Calculated results with some random noise added

| Crystal | Symmetry | Case | Method | Thermodynamic +1/0 level above the valence band [eV] |
|---|---|---|---|---|
| monoclinic HfO2 | P21/c | single Cu interstitial and the In-on-Hf substitution side by side | approximate HSE06 | 3.08 |